Estimated by a model fitted to DFT

Fm-3m Co(111) deposited on Fm-3m NaCl(100) by surrogate r²SCAN+rVV10 (remark: this method failed a lab check: work of separation) → W$_{sep}$ 0.47 J/m²
Pnma PtGe(001) deposited on R-3m B$_6$O(01-12) by surrogate r²SCAN+rVV10 (remark: this method failed a lab check: work of separation) → W$_{sep}$ 2.29 J/m²
P4/mmm Ba$_2$Nb$_5$O$_9$(001) deposited on I4$_1$/amd Sn(110) by surrogate r²SCAN+rVV10 → W$_{sep}$ 1.03 J/m²
Im-3m Fe(111) on I-42d SiO2(001) by surrogate r²SCAN+rVV10 (remark: this method failed a lab check: work of separation) → W$_{sep}$ 2.19 J/m²